# Output of a DFT surrogate (not simulated directly)

With ML-r2SCAN+rVV10, we obtain for Rb2HfTe3 (C2/c) a Debye temperature from the mean phonon frequency of 164 K.
With ML-r2SCAN+rVV10, we obtain for CuMnFeSe3 (P2_1/m, #11) a Debye temperature from the mean phonon frequency of 287 K.
Calculations on Sn3GeSe8 (R-3m) with ML-r2SCAN+rVV10 yield a Debye temperature from the mean phonon frequency of 270 K.
With ML-r2SCAN+rVV10, we obtain for AuTe2S (P-1, #2) a Debye temperature from the mean phonon frequency of 238 K.
With ML-r2SCAN, we obtain for VCrAs9 (I4/mmm, #139) a Debye temperature from the mean phonon frequency of 323 K.
With ML-r2SCAN, we obtain for Li3Mg2RuO6 (C2/c, #15) a Debye temperature from the mean phonon frequency of 734 K.
Calculations on NpPTe3 (R-3, #148) with ML-r2SCAN+rVV10 yield a Debye temperature from the mean phonon frequency of 234 K.
With ML-r2SCAN+rVV10, we obtain for Rb3TmGaCu6Au3S9 (C2/m, #12) a Debye temperature from the mean phonon frequency of 309 K.
With ML-r2SCAN, we obtain for NdCoGe3 (I4mm, #107) a Debye temperature from the mean phonon frequency of 308 K.
With ML-r2SCAN, we obtain for Lu2HgSiO6 (Cmc21) a Debye temperature from the mean phonon frequency of 702 K.
With ML-r2SCAN, we obtain for Sr2ZrTiO6 (P21/c) a Debye temperature from the mean phonon frequency of 590 K.
Calculations on BaPd2O3 (I4_1/amd, #141) with ML-r2SCAN yield a Debye temperature from the mean phonon frequency of 568 K.
With ML-r2SCAN, we obtain for Ti6V2B8N (Cmcm, #63) a Debye temperature from the mean phonon frequency of 890 K.
Calculations on AuFeF6 (R-3, #148) with ML-r2SCAN+U yield a Debye temperature from the mean phonon frequency of 506 K.
With ML-r2SCAN, we obtain for Al6Ga4Si3AsC3N9 (Cc, #9) a Debye temperature from the mean phonon frequency of 940 K.
Calculations on SnTeSe (C2/m, #12) with ML-r2SCAN+rVV10 yield a Debye temperature from the mean phonon frequency of 214 K.